Rough figures, taken from calculations and perturbed at random

1. polar orthorhombic HfO2, Mg_Hf-Zr_Hf pair: approximate HSE06 binding energy (positive if they attract) (Mg_Hf(-2) + Zr_Hf(0) → Mg_Hf–Zr_Hf(-2)) 0.15 eV